* P63/mmc La(0001) on Pnma CaZrO3(100), fit 2: ML-r2SCAN+rVV10 (remark: this method failed a lab check) work of separation (WoS) 1.51 J m-2
* Pm-3m TmIn3(100) on F-43m SiC(100): ML-r2SCAN+rVV10 (remark: this method failed a lab check) work of separation (WoS) 3.77 J m-2
* P63/mmc Pt2B(0001) on Cmcm NiB(111): ML-r2SCAN+rVV10 (remark: this method failed a lab check) work of separation (WoS) 3.64 J m-2
* P3̄m1 Ta₂C(101̄0) on a Fdd2 Ba₃P₄(100) substrate: ML-r2SCAN+rVV10 (remark: this method failed a lab check) work of separation (WoS) 2.97 J m-2
* I4/mmm Sr₂TiO₄(001) on a Fm3̄m LaP(100) substrate, lattice match 2: ML-r2SCAN+rVV10 (remark: this method failed a lab check) work of separation (WoS) 0.73 J m-2
* Fm3̄m Al(111) on a P4/nmm WO₃(001) substrate: ML-r2SCAN+rVV10 (remark: this method failed a lab check) work of separation (WoS) 1.45 J m-2
* Pm3̄m AuZn(110) on a Pm3̄m PdCu₃(110) substrate, lattice match 3: ML-r2SCAN+rVV10 (remark: this method failed a lab check) work of separation (WoS) 3.11 J m-2
* Pm3̄m ErMg(110) on a P6/mmm TiB₂(0001) substrate, lattice match 3: ML-r2SCAN+rVV10 (remark: this method failed a lab check) work of separation (WoS) 5.07 J m-2
* P6₃/mmc Pt₂B(0001) on a Fm3̄m InTe(100) substrate: ML-r2SCAN+rVV10 (remark: this method failed a lab check) work of separation (WoS) 1.95 J m-2
* Fm3̄m TaN(100) on an I4/m Ti₅Se₄(110) substrate: ML-r2SCAN+rVV10 (remark: this method failed a lab check) work of separation (WoS) 1.32 J m-2
* Fm-3m Pt(111) on Pnma MoO3(100): ML-r2SCAN+rVV10 (remark: this method failed a lab check) work of separation (WoS) 0.66 J m-2
* Fd3̄m ZnGa₂O₄(110) on a P4̄m2 InAlAs₂(100) [zincblende (110)] substrate, lattice match 3: ML-r2SCAN+rVV10 (remark: this method failed a lab check) work of separation (WoS) 1.57 J m-2